Machine-learning estimates, not calculations

Formula	Symmetry	Case	Functional	Remark	Result
zinc-blende Si0.5Ge0.5	-	Al substitutional on Si next to a B substitutional on Ge, compositionally ordered alloy	estimated DFT-HSE06	-	binding energy of the complex (positive if bound) for neutral pair from neutral constituents -0.31 eV
zinc-blende InP	F-43m	P on In's site next to W on In's site	surrogate DFT-HSE06	shallow levels aren't counted	(+/0) donor level above the valence band 1.27 eV